Compound & Symmetry & Functional & Static relative permittivity \\
\hline
RbBrO$_4$ & I4$_1$/a & ML-HSE06 hybrid DFT & 5.33 \\
KEuSe2O8 & Pm & ML-r2SCAN meta-GGA & 8.2 \\
MoO(PO$_4$) & Pna2$_1$ & ML-r²SCAN+U and HSE06 & 9.3 \\
Li$_5$(CN$_2$)$_2$(N$_3$) & I4/mmm & ML-r2SCAN meta-GGA & 6.46 \\
LiMn$_2$MoO$_4$ & I4/mmm & ML-r²SCAN+U and HSE06 & 21.2 \\
AuI$_3$ & I2$_1$3 & ML-r²SCAN and HSE06 & 11.1 \\
Gd$_2$O$_2$Te & I4/mmm & ML-r²SCANh & 23.3 \\
SmTl$_3$O$_6$ & R$\bar{3}$ & ML-HSE06 hybrid DFT & 16.4 \\
HoPSe4 & P-1 & ML-r²SCAN and PBEsol+U & 9.9 \\
ZnPdF$_6$ & R$\bar{3}$ & ML-r²SCAN+U and HSE06 & 5.80 \\
Cd$_3$OS$_2$ & Fdd2 & ML-r²SCAN and r²SCAN+rVV10 & 10.4 \\
zircon ThGeO$_4$ & - & ML-HSE06 hybrid DFT & 13.1 \\
Mg$_4$Al$_2$Te$_7$ & Cc & ML-r²SCAN and r²SCAN+rVV10 & 8.1 \\
KInW$_2$O$_8$ & P$\bar{3}$m1 & ML-r2SCAN meta-GGA & 6.26 \\
BaYNaO$_3$ & P2$_1$/m & ML-r2SCAN meta-GGA & 15.8 \\
Cr$_3$AuF$_{12}$ & P$\bar{1}$ & ML-PBEsol+U & 6.29 \\
Ac$_4$TiTeO$_{11}$ & Imma & ML-r2SCAN meta-GGA & 24.7 \\
LiMg2AlTeSe3 & R-3m & ML-r²SCAN and r²SCAN+rVV10 & 10.2 \\
CrO$_3$ & P2$_1$2$_1$2$_1$ & ML-HSE06 hybrid DFT & 7.1 \\
CaGaAsO & P6$_3$mc & ML-HSE06 hybrid DFT & 12.6 \\
CaRuO$_3$ & R$\bar{3}$ & ML-PBEsol+U & 15.7 \\
ZnVF$_6$ & P$\bar{1}$ & ML-r²SCAN and HSE06 & 8.0 \\
C$_6$H$_8$CoO$_4$ & P2/c & ML-r²SCAN and HSE06 & 4.00 \\
CaV$_2$S$_6$ & C2/m & ML-r²SCAN+U & 19.0 \\